Predictions of a model fitted to DFT for materials that may not exist.

We ran ML-DFT (r2SCAN) on the (110) face of BaN<sub>8</sub>Si<sub>6</sub> (Imm2, #44) and found that its surface energy σ is 1.93 J/m2.